Estimated by a model fitted to DFT

ML-predicted r²SCAN run on wurtzite BeO in P6_3mc, O-vacancy-assisted migration of O-site F, 1+ charge state finished: migration barrier = 4.7 eV
surrogate r²SCAN run on C in Fd-3m, Ni migration by the vacancy mechanism, diamond-cubic, on C's site, paired with a vacancy of C, charge +1 finished: migration barrier = 7.07 eV
ML-r²SCAN run on rhombohedral AlLaO3 in R-3c, Zr hopping between interstitial positions, 4+ charge state finished: migration barrier = 2.84 eV
ML-estimated r²SCAN run on CdTe, Mo hopping between interstitial positions, neutral charge state finished: migration barrier = 0.71 eV
ML-predicted r²SCAN run on zinc-blende BAs in F-43m, B-vacancy-assisted migration of B-site Ag, neutral charge state finished: migration barrier = 3.29 eV
ML-estimated r²SCAN run on MgO, O-vacancy-assisted migration of O-site As, 1+ charge state finished: migration barrier = 3.18 eV
ML-predicted r²SCAN run on fluorite-type CaF2 in Fm-3m, Ca-vacancy-assisted migration of Ca-site Be, 2- charge state finished: migration barrier = 1.34 eV
estimated r²SCAN run on rutile GeO2 in P4_2/mnm, In hopping between interstitial positions, 3+ charge state finished: migration barrier = 0.59 eV
ML-r²SCAN run on YOF in R-3m, Cr migration by the interstitial mechanism, rhombohedral, charge +2 finished: migration barrier = 1.97 eV
ML-estimated r²SCAN run on β-Ga2O3 in C2/m, Ga-vacancy-assisted migration of Ga-site Nb, 1- charge state finished: migration barrier = 2.62 eV
estimated r²SCAN run on θ-Al2O3 in C2/m, Mo hopping between interstitial positions, 1+ charge state finished: migration barrier = 0.61 eV
surrogate HSE06 run on ZnSe, Cr hopping between interstitial positions, 1+ charge state finished: migration barrier = 0.57 eV
estimated r²SCAN run on ZnO, N hopping between interstitial positions, neutral charge state finished: migration barrier = 1.7 eV
ML-estimated r²SCAN run on ZnTe, Zn-vacancy-assisted migration of Zn-site Zr, 2- charge state finished: migration barrier = 1.54 eV
ML-estimated HSE06 run on AlAs, Re hopping between interstitial positions, 2+ charge state finished: migration barrier = 1.52 eV
ML-estimated r²SCAN run on bixbyite Y2O3 in Ia-3, I hopping between interstitial positions, 1- charge state finished: migration barrier = 1.44 eV
ML-predicted r²SCAN run on YF3 in Pnma, Br migration by the interstitial mechanism, orthorhombic, charge -1 finished: migration barrier = 0.79 eV
ML-estimated HSE06 run on La2O3 in P-3m1, Te migration by the vacancy mechanism, hexagonal, on O's site, paired with a vacancy of O, charge +2 finished: migration barrier = 2.15 eV
estimated r²SCAN run on GaSb, Ga-vacancy-assisted migration of Ga-site B, 2- charge state finished: migration barrier = 2.03 eV
surrogate r²SCAN run on tetragonal ZrO2 in P4_2/nmc, Al hopping between interstitial positions, 3+ charge state finished: migration barrier = 2.17 eV
ML-estimated r²SCAN run on zinc-blende ZnS in F-43m, Ru hopping between interstitial positions, 1+ charge state finished: migration barrier = 0.78 eV
surrogate r²SCAN run on zircon-type ZrSiO4 in I4_1/amd, vanadium hopping between interstitial positions, 1+ charge state finished: migration barrier = 0.73 eV
ML-estimated r²SCAN run on InGaAs2 in P-4m2, Pt migration by the interstitial mechanism, ordered zinc-blende, charge +2 finished: migration barrier = 0.71 eV
ML-estimated r²SCAN run on 4H-SiC in P6_3mc, Co hopping between interstitial positions, 3+ charge state finished: migration barrier = 3.09 eV